To the reader: each result here is what a machine-learned model estimates the named functional would give, not a calculation or measurement. Some random noise has been added.

For a system consisting of magnesium at a substitutional site next to sodium at an interstitial site in germanium (Ge), the estimated HSE pair binding energy (neutral defects, positive means attraction) is about 1.7 eV.
Note that the estimated HSE incremental interstitial binding energy for an extra O atom between lattice sites held at a cluster of one In substituted next to a vacancy in diamond-cubic Ge (remark: all defects neutral) is 1.9 eV.
The estimated HSE prediction for the E_bind for neutral defects (positive if bound) of the Al_{Ge}–Nb_{i} center in diamond-cubic germanium (Fd-3m, no. 227) is about 1.3 eV.
The value we adopt for the estimated HSE interstitial detachment energy (cost of moving the added interstitial far from the cluster, all species neutral) of one Mn atom in an interstitial position added to the S2V cluster in Ge is 3.51 eV.
Turning to the Cr interstitial bound to a vacancy with three Zn on neighbouring lattice sites in silicon (remark: all defects neutral), the estimated HSE interstitial trapping energy amounts to 2.3 eV.
If estimated HSE is used for Ta on Si's site next to interstitial Ta in zinc-blende SiGe (F-43m, an ordered alloy), the resulting E_bind (neutral pair from neutral constituents, positive means attraction) is 2.2 eV.
The entry for the Sb–Pt complex (Sb_Si–Pt_i) in zinc-blende SiGe (an ordered alloy) records the estimated HSE pairing energy (> 0 is attractive) for neutral pair from neutral constituents as about 0.5 eV.
Estimated HSE | a Si vacancy defect complexed with an interstitial Ag atom in zincblende SiGe (alloy with ordered site occupancy) | association energy for neutral defects (> 0 is attractive) | about 3.22 eV
In the estimated HSE description of vanadium at an interstitial site added to a vacancy with three In on neighbouring lattice sites in diamond cubic silicon (remark: all defects neutral), the stepwise interstitial binding energy is 1.25 eV.
For Mn on Si's site next to interstitial Pt in diamond cubic Si (Fd-3m), the binding energy E_b (positive if bound) for neutral pair from neutral constituents expected from estimated HSE is 3.19 eV.
Result for a Hf atom occupying a Si lattice site neighboring a Ca atom occupying a Ge lattice site (HfSi–CaGe) in zinc-blende SiGe (F-43m, an ordered alloy), estimated HSE level, E<sub>bind</sub> (neutral pair from neutral constituents, positive = bound): 2.43 eV.
Estimated interstitial binding energy (relative to the existing neutral cluster and a distant neutral interstitial, positive if bound) for the As3V cluster in diamond-cubic germanium with interstitial F attached (estimated HSE): 2.1 eV.
This section concerns a single Mo interstitial held at a vacant site bordered by three Se in substitutional positions in diamond cubic Si (Fd-3m), whose interstitial detachment energy (cost of moving the added interstitial far from the cluster, all species neutral) in estimated HSE is 1.3 eV.
For an extra Pt atom between lattice sites attached to a monovacancy with one N substituted in its first shell in diamond cubic Si (Fd-3m) (remark: all defects neutral), the binding energy of the added interstitial at the estimated HSE level of theory is about 4.37 eV.
Note on Pd on Si's site next to interstitial Pd in zinc-blende SiGe (F-43m, an ordered alloy): complex binding energy for neutral pair from neutral constituents (> 0 is attractive) with estimated HSE is 1.7 eV.
The estimated HSE result for the binding energy of the complex for neutral defects (> 0 is attractive) of the Zr_Si–Zrᵢ pair in zinc-blende Si₀.₅Ge₀.₅ (F4̄3m, long-range-ordered alloy) is 1.6 eV.
Within the estimated HSE approximation, the binding energy (energy cost of separating the pair) for neutral defects for the N(i)–S(i) complex in Si takes the value 1.61 eV.
